All results below come from a machine-learned surrogate that estimates what the named method would give; none is a calculation or measurement. Some random noise has been added.

ML-predicted r2SCAN | the Au(111)/Mo-ended Mo2B(001) (CuAl2 structure) stack with 6.5 atoms of O per square nanometre between the layers (remark: not checked against measurements) | relaxed work of separation (cost per unit area of detaching the film, with the impurity on the more favourable face) | 0.5 J/m²
For the Fe_i defect where Hf3Rh5 (relaxed from COD 1523697) meets Ge(001) (remark: an idealized interface), we find the ML-predicted r2SCAN segregation energy (best interface site versus semiconductor bulk, negative values favour pile-up) to be -2.3 eV.
Estimated complex binding energy (sum of the two neutral formation energies minus that of the neutral pair) for a single Co interstitial directly beside Sr occupying one La site in La2O3 (P-3m1) (ML-predicted HSE06): about 4.4 eV.
Note that the ML-predicted HSE06 binding energy (neutral pair relative to its separate neutral parts, positive if bound) for the nearest-neighbour pair of Fe at an interstitial site and one Ca atom in place of a host Ge atom in Ge (Fd-3m) is 2.38 eV.
